Compound  Symmetry  System  Functional  Remark  Result
As-Sb-Si-S glass (20 at.% Sb, 19 at.% Si and 8 at.% S, balance As)  -  -  ML-r2SCAN+D3  a learned potential made the glass  predicted gap without tail states 1.27 eV
cubic Cu2 O1  Pn-3m  Fe_{Cu}  ML-HSE06 hybrid DFT  further charges may be stable  transition level above valence band (0/-1) 2.03 eV
Ni(111) on BaO-ended BaTiO3(001) (cubic perovskite structure)  -  -  ML-r2SCAN+rVV10 with HSE06 band edges  -  electron barrier 1.81 eV
amorphous Te46Ge15Se39  -  -  ML-r2SCAN+rVV10  a learned potential made the glass  Young's modulus 16.4 GPa
ZrOs2 on ZnTe(110)  -  -  ML-r2SCAN with HSE06 band edges  this method failed a lab check  electron barrier 0.84 eV
tin aluminum indium oxide glass (Sn0.4Al0.35In0.25O1.7)  -  -  ML-r2SCAN+rVV10  a learned potential made the glass  formation energy -2.22 eV/atom
tetragonal Cu9 Nd1 Sn4  I4/mcm  -  ML-r2SCAN, from the Fermi surface  -  mean plasma frequency 3.19 eV
monoclinic Mg1 Se4 Sn2  C2/m  Al_{Mg}  ML-HSE06 hybrid DFT  further charges may be stable  transition level above valence band (+1/0) 0.70 eV